Estimates, from a fitted model

Columns: ML-estimated formation enthalpy [eV/atom]; ML-estimated highest phonon frequency [cm⁻¹]; ML-estimated shear modulus G [GPa]
AlN2Na3: -0.61 673 36.5
caesium dichlorobromide: -1.27 328 4.35
Nb5Ru24: -0.11 246 145
KTbF4 (P-6, #174): -4.01 414 30.0
BCuO3: -1.64 1263 62
InAu2: -0.16 152 23.3
Ba2YH7O7: -2.02 3374 22.0
I6Mo2O12Pb9: -1.30 743 15.2
Ag2ZnBr4: -0.78 197 5.9
ScNi3: -0.43 287 66
Cu4Ge (P63/mmc, #194): -0.03 241 47.2
SmSb6IO10: -1.75 706 24.7
Cl6GeK2: -1.63 349 7.3
DyAl5MoPRh: -0.73 424 76
Hg2C6: 0.50 2095 25.1
Eu0.89Ba0.11O: -3.13 283 52
La7RhBr12: -1.99 220 10.8
LaTi3F15: -3.69 742 22.0
HfHg3Se2F6: -2.05 503 17.3
PrTi6N9: -1.61 787 133
Ta3Al: -0.16 332 64
Al0.4B0.6H1.88: -0.05 2747 11.5
Nd3Hg2Cl11: -2.15 268 13.9
AuP2: -0.13 485 41.3
CaCeO3: -3.56 592 60
TeAl2Cu (Cmcm, #63): -0.27 349 29.8
Rb3LaF6: -3.50 391 12.9
AlCoAgS3: -0.76 460 22.0
RbH2BrO3: -0.76 2003 8.9
Al2V: -0.24 395 82
B3Ir7: -0.17 584 106
NbAl0.81Cu1.19: -0.27 385 78